# Learned estimates of DFT results for real and hypothetical materials

1. InAg$_2$Y$_5$ in I4/mcm: ML-r2SCAN plasma frequency 1.97 eV
2. La$_2$Co$_5$Si$_9$Ni$_4$P$_5$ in I$\bar{4}$c2: ML-r2SCAN plasma frequency 2.57 eV
3. Zn$_3$NiMg$_4$ in P4/mmm: ML-r2SCAN plasma frequency 7.02 eV
4. CuPd4In in C2/m: ML-r2SCAN plasma frequency 5.94 eV
5. CeCuCd in P-62m: ML-r2SCAN plasma frequency 2.77 eV
6. Au$_2$Pd$_6$Ca in P4$_2$/mnm: ML-r2SCAN plasma frequency 3.82 eV
7. Zn$_2$Ni$_3$Sr in P6/mmm: ML-r2SCAN plasma frequency 4.34 eV
8. AgAu7Ta2Bi2 in I4/mmm: ML-r2SCAN plasma frequency 4.61 eV
9. Zn4Ag3 in I4/mmm: ML-r2SCAN plasma frequency 8.46 eV
10. Co$_2$F in P$\bar{3}$m1: ML-r2SCAN plasma frequency 4.29 eV
11. Sr6La3Al11Ga6Sn in I4/mmm: ML-r2SCAN plasma frequency 2.42 eV
12. AgNi$_2$In$_9$Y$_3$ in P3m1: ML-r2SCAN plasma frequency 3.29 eV